Estimated by a model fitted to DFT

Crystal; Functional; Remark; Work of separation [J/m2]
tetragonal HfSiO4(101) on a tetragonal ScVO4(101) substrate; surrogate r2SCAN+rVV10; -; 2.84
hexagonal Cr2AlC(0001) on a tetragonal VNi3(101) substrate; surrogate r2SCAN+rVV10; -; 5.39
hexagonal TiB2(10-12) on a hexagonal MnSb(10-10) substrate; surrogate r2SCAN+rVV10; -; 2.32
cubic Cu(110) on a trigonal Rb2PtC2(10-10) substrate; surrogate r2SCAN+rVV10; this method failed a lab check: work of separation; 0.49